{"compound": "Ga11Pt4", "space_group": "P42/mnm", "system": "(221) surface", "method": "ML-DFT-r2SCAN", "surface energy σ [J/m^2]": 0.89}